Approximate values from a learned model for materials that may not exist.

The (201) surface of Ni2FeO2(GaO3) (space group Pbam) (from the bulk band edges) was studied in ML-r2SCAN+U, where its E_vac − E_VBM equals 5.79 eV. Within ML-r2SCAN, a (101) slab of rubidium gadolinium titanium oxide RbGdTiO4 (space group No. 113) (from the bulk band edges) is found to have an E_vac − E_VBM of 4.78 eV. Within ML-r2SCAN+U, a (013) slab of fayalite (Fe2SiO4) (from the bulk band edges) is found to have an E_vac − E_VBM of 5.23 eV. A (10-1) slab of calcium chromium vanadium oxide Ca2CrVO6 (space group No. 14) (from the bulk band edges) was studied in ML-HSE06, where its E_vac − E_VBM equals 6.40 eV. Within ML-HSE06, a (211) slab of barium copper niobium sulfide BaCuNbS4 (space group No. 82) (from the bulk band edges) is found to have an E_vac − E_VBM of 6.24 eV. Within ML-r2SCAN, SrGe2O2(101) surface (space group No. 141) (from the bulk band edges) is found to have an E_vac − E_VBM of 3.50 eV. Within ML-r2SCAN+U, SrMo2O2(V2O7)2(100) surface (space group No. 14) (from the bulk band edges) is found to have an E_vac − E_VBM of 6.88 eV. Within ML-HSE06, a (110) slab of yttrium gallium titanium oxide YGaTiO5 (space group No. 55) (from the bulk band edges) is found to have an E_vac − E_VBM of 7.64 eV. A (100) slab of lanthanum plutonium fluoride LaPu2F11 (space group No. 72) (from the bulk band edges) was studied in ML-r2SCAN, where its E_vac − E_VBM equals 8.34 eV. Within ML-r2SCAN+rVV10, a (001) slab of mercury arsenide HgAs4 (space group No. 92) (from the bulk band edges) is found to have an E_vac − E_VBM of 4.97 eV. The (100) surface of Li2Cu(SeO4)2·6H2O (space group P21/c) (from the bulk band edges) was studied in ML-r2SCAN, where its E_vac − E_VBM equals 6.40 eV. Within ML-HSE06, BaLa2Sb2O7(01-12) surface (space group No. 155) (from the bulk band edges) is found to have an E_vac − E_VBM of 5.00 eV. Within ML-r2SCAN+rVV10, a (001) slab of rubidium ytterbium praseodymium telluride Rb2YbPrTe4 (space group No. 8) (from the bulk band edges) (remark: 4f levels left out) is found to have an E_vac − E_VBM of 2.39 eV. The (102) surface of Hg3BeS4 (space group I-42m) (from the bulk band edges) was studied in ML-HSE06, where its E_vac − E_VBM equals 6.35 eV. Pb4Sn2TaAsO13(110) surface (space group No. 31) (from the bulk band edges) was studied in ML-HSE06, where its E_vac − E_VBM equals 6.62 eV. CuMg(OH)4(11-1) surface (space group No. 14) (from the bulk band edges) was studied in ML-r2SCAN, where its E_vac − E_VBM equals 4.76 eV. Within ML-HSE06, MgHgSeTe(10-17) surface (space group No. 160) (from the bulk band edges) is found to have an E_vac − E_VBM of 5.67 eV. Within ML-r2SCAN, the (11-2) surface of BaTi(PO4)2 (space group C2/m) (from the bulk band edges) is found to have an E_vac − E_VBM of 7.94 eV. A (111) slab of gadolinium lutetium gallium oxide Gd7LuGa8O24 (space group No. 8) (from the bulk band edges) was studied in ML-r2SCAN, where its E_vac − E_VBM equals 6.74 eV. LaAuOSe(023) surface (space group No. 67) (from the bulk band edges) was studied in ML-r2SCAN, where its E_vac − E_VBM equals 4.57 eV. Within ML-r2SCAN, a (11-20) slab of palladium hafnium fluoride PdHfF6 (space group No. 163) (from the bulk band edges) is found to have an E_vac − E_VBM of 8.58 eV. Within ML-r2SCAN, CaW2TeO9(001) surface (space group No. 4) (from the bulk band edges) is found to have an E_vac − E_VBM of 8.40 eV. A (010) slab of barium uranium oxide BaUO4 (space group No. 57) (from the bulk band edges) was studied in ML-r2SCAN, where its E_vac − E_VBM equals 4.77 eV. K17Mg9CdOF35(101) surface (space group No. 107) (from the bulk band edges) was studied in ML-HSE06, where its E_vac − E_VBM equals 5.27 eV. C13H20ClN3O2(1-12) surface (space group No. 2) (from the bulk band edges) was studied in ML-r2SCAN+rVV10, where its E_vac − E_VBM equals 5.67 eV. InSnSbO6(100) surface (space group No. 102) (from the bulk band edges) was studied in ML-r2SCAN, where its E_vac − E_VBM equals 8.26 eV. Within ML-r2SCAN, the (010) surface of C10H10ClNO3 (space group P21) (from the bulk band edges) is found to have an E_vac − E_VBM of 5.74 eV. Within ML-r2SCAN, a (10-10) slab of lanthanum manganese bismuth sulfide La3MnBiS7 (space group No. 173) (from the bulk band edges) is found to have an E_vac − E_VBM of 4.96 eV. Ba4OTe3(201) surface (space group No. 12) (from the bulk band edges) was studied in ML-HSE06, where its E_vac − E_VBM equals 4.62 eV. Within ML-HSE06, a (11-1) slab of potassium aluminum arsenide K3AlAs2 (space group No. 15) (from the bulk band edges) is found to have an E_vac − E_VBM of 2.85 eV. Within ML-HSE06, a (101) slab of zinc cadmium mercury sulfide ZnCdHg4S6 (space group No. 4) (from the bulk band edges) is found to have an E_vac − E_VBM of 6.35 eV. A (001) slab of barium silver bromide BaAgBr3 (space group No. 62) (from the bulk band edges) was studied in ML-HSE06, where its E_vac − E_VBM equals 6.65 eV.